Approximate values: calculated results with some random noise added.

System: V_{Cu}-mediated Al_{Cu} diffusion in fcc Cu (Fm-3m, cubic); functional: approximate r²SCAN; vacancy formation energy: 1.26 eV.
Next is P_Ge or P_Si at the Ge/Si(110) interface (0.8×10¹⁴ cm⁻²), where approximate r²SCAN puts the segregation energy (from the interior of Si) at 0.01 eV.
The approximate r2SCAN (VASP, on a learned potential's structure, cutoff ev: 450, mesh ang: 32, semicore: True) prediction for the segregation energy per defect of a Σ3(112) grain boundary in Mo with O for its roomy atom, in a 2-fold cell is 0.0 eV.
Applied to Sb_Ge or Sb_Si at the Si0.5Ge0.5/Si(001) interface (1.69×10¹⁴ cm⁻²) (remark: the alloy is an ordered stand-in), approximate HSE06 gives the energy relative to the main interface site (in place of Ge, in the interior of Si0.5Ge0.5) as 0.0 eV.
Based on approximate r2SCAN with HSE06 band edges, the hole barrier for Si(001) contacted by ScNi2Ga (remark: this method failed its lab check) is estimated at 1.0 eV.
Property: transition level above valence band (+5/+3); system: the N-Ti pair (NO–TiHf) in monoclinic HfO2 (P2_1/c, monoclinic) (remark: the host may rearrange around N_O–Ti_Hf(+5)); approximate PBE0 value: 1.09 eV.
Next is Cu as an interstitial at the interface of In0.5Ga0.5As on InP(001) (0.72×10¹⁴ per cm²), where approximate r²SCAN puts the segregation energy (from the interior of In0.5Ga0.5As) at about 0.01 eV.
In approximate r2SCAN+rVV10, the work of separation associated with B2 TlCl(100) covered by SiO2(001) [P4_32_12] is 1.38 J/m².
At the approximate r²SCAN level, the binding energy (positive if they attract) (O_N(+1) + N_i(0) → O_N–N_i(+1)) for the O-N pair (O_{N}–N_{i}) in wurtzite GaN (remark: the host may rearrange around O_N–N_i(+1)) is about 0.39 eV.
According to approximate r2SCAN+rVV10 with HSE06 band edges, the valence offset (film less substrate) for a film of cubic Si(110) on orthorhombic Sc2Se3(001) equals about 0.3 eV.
The approximate HSE06 result for the transition level below conduction band (+1/0) of the F-vacancy pair (FO–VO) in MgO (Fm-3m, cubic) (remark: at or just beyond a band edge in HSE06) is 0.0 eV.
For Bi in place of P at the interface of In0.5Al0.5P on In0.5Ga0.5P(001) (1.55×10¹⁴ per cm²), the segregation energy (from the interior of In0.5Ga0.5P) expected from approximate HSE06 is 0.00 eV.
In the approximate r²SCAN description of V_{Ni}-mediated Ru_{Ni} diffusion in fcc Ni (Fm-3m, cubic), the solute-vacancy binding energy (positive if they attract) is about 0.06 eV.
Property: transition level above valence band (-2/-4); system: a vacancy of Y next to interstitial H in cubic Y2O3 (Ia-3); approximate PBE0 value: about 5.37 eV.
